* NaTaO3/Ba0.5Sr0.5TiO3 on CaSnO3(001): an ML model of a dielectric-dependent hybrid + SOC (remark: this method failed a lab check) valence-band offset (first layer minus the second layer) -0.5 eV
* YBaSn (I4/mmm), (112) surface plane: ML-r2SCAN electron work function 3.0 eV